Estimates for ideal, clean interfaces

* SiO$_{2}$(100) (P4$_{1}$2$_{1}$2) on a TlF(100) substrate: estimated r²SCAN+rVV10 work of separation 0.84 J/m2
* ErAs(100) on a ThGe(100) substrate: estimated r²SCAN+rVV10 work of separation 1.27 J/m2
* Sc$_{2}$Se$_{3}$(001) on a BeTe(110) substrate: estimated r²SCAN+rVV10 work of separation 0.97 J/m2
* Au(001) on CaSnO3(001) (orthorhombic perovskite structure): estimated r²SCAN+rVV10 (remark: this method failed a lab check: a work of adhesion's change between two substrates) work of separation 1.05 J/m2